# Properties predicted by machine learning for real and hypothetical materials (not simulated directly)

When the CaZrO3/Sr0.5Pb0.5Zr0.5Hf0.5O3 heterojunction, pseudomorphic on SrSnO3(001) is calculated with an ML model of a dielectric-dependent hybrid + SOC (remark: this method failed a lab check), the VBM of CaZrO3 relative to Sr0.5Pb0.5Zr0.5Hf0.5O3 is -1.2 eV.

We ran an ML model of a dielectric-dependent hybrid + SOC on β-In0.25Ga1.75O3/β-Al1.25In0.25Ga0.5O3 on β-Ga2O3(−201) (remark: this method failed a lab check) and found that its VBM of β-In0.25Ga1.75O3 relative to β-Al1.25In0.25Ga0.5O3 is 0.3 eV.

When the PbZrxTi1−xO3 (x = 0.5)/BaxSr1−xTiO3 (x = 0.5) heterojunction, pseudomorphic on LaGaO3(001) is calculated with an ML model of a dielectric-dependent hybrid + SOC (remark: this method failed a lab check), the VBM of PbZr0.5Ti0.5O3 relative to Ba0.5Sr0.5TiO3 is 0.8 eV.

When the KNbO3/SrHfxTi1−xO3 (x = 0.75) heterojunction, pseudomorphic on KNbO3(001) is calculated with an ML model of a dielectric-dependent hybrid + SOC (remark: this method failed a lab check), the VBM of KNbO3 relative to SrHf0.75Ti0.25O3 is 0.3 eV.

When BiGaO3/PbHf0.5Ge0.5O3 on NdScO3(001) is calculated with an ML model of a dielectric-dependent hybrid + SOC (remark: this method failed a lab check), the VBM of BiGaO3 relative to PbHf0.5Ge0.5O3 is 0.1 eV.

We ran an ML model of a dielectric-dependent hybrid + SOC on the β-Al0.5In0.25Ga1.25O3/β-(AlxGa1−x)2O3 (x = 0.625) heterojunction, pseudomorphic on β-Al0.5Ga1.5O3(001) (remark: this method failed a lab check) and found that its VBM of β-Al0.5In0.25Ga1.25O3 relative to β-Al1.25Ga0.75O3 is 0.3 eV.

When the LaAlxLu1−xO3 (x = 0.75)/NaTaO3 heterojunction, pseudomorphic on Sr0.5Pb0.5HfO3(001) is calculated with an ML model of a dielectric-dependent hybrid + SOC (remark: this method failed a lab check), the VBM of LaAl0.75Lu0.25O3 relative to NaTaO3 is 0.1 eV.

We ran an ML model of a dielectric-dependent hybrid + SOC on the LaScO3/PbSnO3 heterojunction, pseudomorphic on LaSc0.75In0.25O3(001) (remark: this method failed a lab check) and found that its VBM of LaScO3 relative to PbSnO3 is -0.6 eV.

When the SrZrO3/KTaO3 heterojunction, pseudomorphic on YSc0.25In0.75O3(001) is calculated with an ML model of a dielectric-dependent hybrid + SOC (remark: this method failed a lab check), the VBM of SrZrO3 relative to KTaO3 is -0.3 eV.

When the CaHfO3/NaSbO3 heterojunction, pseudomorphic on LaAlO3(001) is calculated with an ML model of a dielectric-dependent hybrid + SOC (remark: this method failed a lab check), the VBM of CaHfO3 relative to NaSbO3 is 0.8 eV.

We ran an ML model of a dielectric-dependent hybrid + SOC on the SrxCa1−xSnO3 (x = 0.5)/KNbO3 heterojunction, pseudomorphic on KTa0.5Sb0.5O3(001) (remark: this method failed a lab check) and found that its VBM of Sr0.5Ca0.5SnO3 relative to KNbO3 is -0.7 eV.

When the β-Ga2O3/β-(AlxIn1−x)2O3 (x = 0.75) heterojunction, pseudomorphic on β-Al1.25In0.25Ga0.5O3(−201) is calculated with an ML model of a dielectric-dependent hybrid + SOC (remark: this method failed a lab check), the VBM of β-Ga2O3 relative to β-Al1.5In0.5O3 is 0.0 eV.

We ran an ML model of a dielectric-dependent hybrid + SOC on the BaxPb1−xZrO3 (x = 0.5)/BaxPb1−xHfO3 (x = 0.5) heterojunction, pseudomorphic on PbHfO3(001) (remark: this method failed a lab check) and found that its VBM of Ba0.5Pb0.5ZrO3 relative to Ba0.5Pb0.5HfO3 is 0.1 eV.

When the LaAlxSc1−xO3 (x = 0.75)/LaAlxIn1−xO3 (x = 0.5) heterojunction, pseudomorphic on K0.5Ag0.5NbO3(001) is calculated with an ML model of a dielectric-dependent hybrid + SOC (remark: this method failed a lab check), the VBM of LaAl0.75Sc0.25O3 relative to LaAl0.5In0.5O3 is 0.1 eV.

We ran an ML model of a dielectric-dependent hybrid + SOC on β-Al0.5In0.25Ga1.25O3/β-Al0.75In0.25GaO3 on β-AlGaO3(001) (remark: this method failed a lab check) and found that its VBM of β-Al0.5In0.25Ga1.25O3 relative to β-Al0.75In0.25GaO3 is 0.1 eV.

When KTa0.5Sb0.5O3/SrHfO3 on SrZr0.5Sn0.5O3(001) is calculated with an ML model of a dielectric-dependent hybrid + SOC (remark: this method failed a lab check), the VBM of KTa0.5Sb0.5O3 relative to SrHfO3 is 0.1 eV.

When AgSbO3/LaAl0.25Sc0.75O3 on Ba0.5Sr0.5TiO3(001) is calculated with an ML model of a dielectric-dependent hybrid + SOC (remark: this method failed a lab check), the VBM of AgSbO3 relative to LaAl0.25Sc0.75O3 is 0.6 eV.

When β-Al1.25In0.25Ga0.5O3/β-Al0.75In0.5Ga0.75O3 on β-Ga2O3(001) is calculated with an ML model of a dielectric-dependent hybrid + SOC (remark: this method failed a lab check), the VBM of β-Al1.25In0.25Ga0.5O3 relative to β-Al0.75In0.5Ga0.75O3 is -0.3 eV.

We ran an ML model of a dielectric-dependent hybrid + SOC on the AgSbO3/BaSnxTi1−xO3 (x = 0.25) heterojunction, pseudomorphic on LaGaO3(001) (remark: this method failed a lab check) and found that its VBM of AgSbO3 relative to BaSn0.25Ti0.75O3 is 0.6 eV.

When the LaxY1−xScO3 (x = 0.5)/BaxSr1−xTiO3 (x = 0.5) heterojunction, pseudomorphic on SrTiO3(001) is calculated with an ML model of a dielectric-dependent hybrid + SOC (remark: this method failed a lab check), the VBM of La0.5Y0.5ScO3 relative to Ba0.5Sr0.5TiO3 is -0.3 eV.

When the AgNbO3/BaxPb1−xHfO3 (x = 0.5) heterojunction, pseudomorphic on Ba0.5Sr0.5TiO3(001) is calculated with an ML model of a dielectric-dependent hybrid + SOC (remark: this method failed a lab check), the VBM of AgNbO3 relative to Ba0.5Pb0.5HfO3 is 0.2 eV.

When the PbTiO3/Ba0.5Sr0.5Zr0.75Hf0.25O3 heterojunction, pseudomorphic on SrZr0.75Sn0.25O3(001) is calculated with an ML model of a dielectric-dependent hybrid + SOC (remark: this method failed a lab check), the VBM of PbTiO3 relative to Ba0.5Sr0.5Zr0.75Hf0.25O3 is 1.5 eV.

When the Ca0.5Pb0.5Zr0.5Sn0.5O3/SrZrxHf1−xO3 (x = 0.75) heterojunction, pseudomorphic on SrZr0.75Sn0.25O3(001) is calculated with an ML model of a dielectric-dependent hybrid + SOC (remark: this method failed a lab check), the VBM of Ca0.5Pb0.5Zr0.5Sn0.5O3 relative to SrZr0.75Hf0.25O3 is 1.3 eV.

We ran an ML model of a dielectric-dependent hybrid + SOC on the β-Al0.25In0.25Ga1.5O3/β-AlGaO3 heterojunction, pseudomorphic on β-In0.5Ga1.5O3(−201) (remark: this method failed a lab check) and found that its VBM of β-Al0.25In0.25Ga1.5O3 relative to β-AlGaO3 is 0.2 eV.